## NaRhO2(0001) [R-3m]/Ga2O3(01-12) [R-3c] interface
ML-r2SCAN+rVV10 with HSE06 band edges results
band offset VBM(NaRhO2) − VBM(Ga2O3): 3.2 eV